Surrogate-model predictions

Q: What does ML-estimated HSE06 give for Fe on Hf's site next to interstitial Hf in monoclinic HfO2 in P21/c (remark: shallow levels aren't counted)?
A: The (+4/+3) thermodynamic transition level above the valence band edge is 0.08 eV.

Task: estimate the surrogate HSE06 result for the (Fe_B–N_As) defect complex in cubic boron arsenide in #216 (remark: shallow levels aren't counted).
Answer: (+1/-1) thermodynamic transition level above the valence band edge 0.58 eV

Q: What does ML-predicted HSE06 give for the (Sc_Zr–Ni_i) defect complex in monoclinic zirconium oxide (remark: shallow levels aren't counted)?
A: The (+1/0) thermodynamic transition level above the valence band edge is 2.43 eV.

Q: What does ML-predicted HSE06 give for N on O's site next to interstitial Co in α-Al2O3 in R-3c (remark: shallow levels aren't counted)?
A: The (-1/-2) thermodynamic transition level above the valence band edge is 7.53 eV.

Task: estimate the estimated HSE06 result for the (Mg_C–N_i) defect complex in carbon (C) in #227 (remark: shallow levels aren't counted).
Answer: (-1/-2) thermodynamic transition level above the valence band edge 5.07 eV

Q: What does ML-estimated HSE06 give for the (Cl_As–Y_Ga) defect complex in gallium(III) arsenide (GaAs) (remark: shallow levels aren't counted)?
A: The (+2/+1) thermodynamic transition level above the valence band edge is 0.92 eV.

Task: estimate the ML-predicted HSE06 result for Cd on Ga's site next to Zn on Ga's site in wurtzite GaN in P63mc (remark: shallow levels aren't counted).
Answer: (0/-1) thermodynamic transition level above the valence band edge 0.43 eV

Q: What does surrogate HSE06 give for the (S_C–S_Si) defect complex in 4H-silicon carbide (remark: shallow levels aren't counted)?
A: The (+1/0) thermodynamic transition level above the valence band edge is 2.63 eV.

Task: estimate the ML-estimated HSE06 result for the (Mg_Ga–Na_Ga) defect complex in β-gallia (remark: shallow levels aren't counted).
Answer: (+1/0) thermodynamic transition level above the valence band edge 0.71 eV

Q: What does ML-predicted HSE06 give for the (Hf_Ge–N_Ge) defect complex in germanium (Ge) (remark: shallow levels aren't counted)?
A: The (0/-1) thermodynamic transition level above the valence band edge is 0.27 eV.

Q: What does ML-estimated HSE06 give for the (C_O–Li_i) defect complex in C-type scandium(III) oxide (remark: shallow levels aren't counted)?
A: The (0/-1) thermodynamic transition level above the valence band edge is 3.13 eV.

Task: estimate the ML-HSE06 result for interstitial Be next to interstitial Cl in wurtzite ZnO in P63mc (remark: shallow levels aren't counted).
Answer: (+3/+1) thermodynamic transition level above the valence band edge 2.22 eV

Task: estimate the ML-predicted HSE06 result for La on W's site next to Re on W's site in 2H-WSe2 in P63/mmc (remark: shallow levels aren't counted).
Answer: (0/-1) thermodynamic transition level above the valence band edge 0.6 eV

Task: estimate the ML-HSE06 result for the (Hf_Si–K_Si) defect complex in β-silicon nitride in #176 (remark: shallow levels aren't counted).
Answer: (-1/-2) thermodynamic transition level above the valence band edge 2.49 eV

Task: estimate the ML-predicted HSE06 result for the (O_N–Mn_i) defect complex in aluminum nitride (AlN) (remark: shallow levels aren't counted).
Answer: (0/-1) thermodynamic transition level above the valence band edge 5.09 eV

Q: What does estimated HSE06 give for the (Li_Zr–W_Hf) defect complex in HZO (HfZrO4) in #7 (an ordered alloy) (remark: shallow levels aren't counted)?
A: The (-1/-2) thermodynamic transition level above the valence band edge is 3.66 eV.